orthorhombic B$_4$DyW (space group No. 55) was studied in ML-DFT (r2SCAN), where its bulk modulus B equals 231 GPa.
amorphous Ge52As5Se34S9 was studied in ML-r²SCAN+D3 (remark: a learned potential made the glass), where its formation energy equals -0.08 eV/atom.
R-3c Ni3C(10-14) on P4/nmm LaOF(001) was studied in ML-r²SCAN+rVV10 (remark: this method failed a lab check), where its interfacial work of separation equals 1.37 J/m2.
Within ML-r²SCAN+rVV10 with HSE06 band edges, monolayer MoSSe (Se side down) on ZrSiS (remark: this method failed a lab check) is found to have a φ$_{Bn}$ of 1.25 eV.
amorphous As26Zr30Te44 was studied in ML-DFT (r2SCAN) (remark: a learned potential made the glass), where its zero-frequency dielectric constant equals 22.8.
Ba2SnAsN (space group P21/m) (at 300 K) was studied in ML-DFT (r2SCAN), where its κ$_L$ (isotopically pure) equals 1.50 W/m-K.
amorphous Al$_2$O$_3$-WO$_3$-PbO-TiO$_2$ (molar ratio 58.7:23.8:9.5:7.9) was studied in ML-r²SCAN+rVV10 (remark: a learned potential made the glass), where its modulus of elasticity equals 108 GPa.
trigonal Mg$_2$N$_2$OSn(01$\bar{1}$2) (space group No. 164) was studied in ML-r²SCAN+rVV10, where its ionization potential equals 4.62 eV.
Within ML-DFT (r2SCAN), monoclinic Ca$_3$Hf$_4$MgO$_{12}$ (space group No. 12) is found to have a total (electronic + ionic) dielectric constant of 24.6.
Within ML-RPBE, orthorhombic CoY$_2$Zn$_6$(010) (space group No. 65) is found to have an E$_{ad}$ of H using RPBE of -0.30 eV.
Within ML-DFT (r2SCAN), magnesium in iridium at 400 K is found to have a ΔG$_{seg}$ at grain boundaries of -0.48 eV.
Within ML-r²SCAN+rVV10, a film of Pb(111) on CaTiO$_3$(001) (remark: this method failed a lab check) is found to have an interfacial work of separation of 0.48 J/m2.
Within ML-DFT (r2SCAN), tetragonal Al$_2$MgZn$_4$ (space group No. 139) is found to have a formation energy of 0.02 eV/atom.
Zr9Ti3BeAl3B32 (space group R3m) was studied in ML-r²SCAN, quasi-harmonic to first order, where its mean linear thermal expansion coefficient at 300 K from r2SCAN equals 6.1 ppm/K.
monoclinic Ca$_2$O$_8$Ta$_2$V (space group No. 15) was studied in ML-r²SCAN+U, where its CBM effective mass equals 6.7 mₑ.
amorphous Fe60P20W6Ta14 was studied in ML-DFT (r2SCAN) (remark: a learned potential made the glass; the modulus is about 15% above a fully relaxed glass's), where its modulus of elasticity equals 159 GPa.